Rough figures, taken from calculations and perturbed at random

Within approximate HSE06, an empty O lattice site directly beside Al occupying one Hf site in HfZrO4 [Pc] (an ordered alloy) is found to have a depth of the +1/0 level below the CBM of 1.35 eV.
Within approximate r2SCAN, Cl(i), q = -1 in TiO2 (anatase) is found to have a migration barrier (within the (0 0 1) plane) of 0.52 eV.
The F_O-Ti_Al complex in alpha-Al2O3 [R-3c] was studied in approximate HSE06, where its binding energy of the 0 complex equals 1.11 eV.
Sb hopping via vacancies in SiC [P63mc] (4H, on Si's site, paired with a vacancy of Si, charge -2, unpaired electrons: 1) was studied in approximate HSE06, where its migration enthalpy (at least along [1 2 0]) equals 2.76 eV.
Within approximate HSE06, C substituting for Si and the N-on-Si substitution on neighbouring sites in silicon is found to have an association energy for C_Si(0) + N_Si(-1) → C_Si–N_Si(-1) of 0.87 eV.
A single Sr atom replacing Zr in the first coordination shell of a single Nb atom replacing Zr in monoclinic ZrO2 was studied in approximate HSE06 (remark: the host may rearrange around Nb_Zr–Sr_Zr(+2); a lower state of Nb_Zr–Sr_Zr(+2) may be missing; the host may rearrange around Nb_Zr–Sr_Zr(+1)), where its transition level below conduction band (+2/+1) equals 4.83 eV.
Within approximate HSE06, the N monovacancy adjacent to a vacancy left by a missing Ga atom in wurtzite GaN (remark: a lower state of v_Ga–v_N(+2) may be missing) is found to have a transition level for +2/+1 relative to the VBM of 0.35 eV.
The nearest-neighbour pair of interstitial H and the O_i defect in monoclinic HfO2 was studied in approximate HSE06, where its pair binding energy (H_i(+1) + O_i(-2) → H_i–O_i(-1)) equals 1.18 eV.